Estimates, from a fitted model

Columns: ML-estimated band gap [eV]; ML-estimated average volume per atom [Å³]
Gd2 K2 O4 | 5.28 16.69
Be1 Nd2 O5 Sr1 | 5.27 12.89
Sr4InIr3O12 | 0.41 13.03
Ag2.25K0.75H2O3NF4 | 3.36 12.87
H1 O5 Pb1 S1 | 4.35 12.37
CsPbBr0.44Cl2.56 | 2.84 35.2
K2 O12 P3 Pr1 Ti1 (No. 198) | 3.40 14.33
O3.92PSe0.08Tb (I41/amd) | 7.42 12.41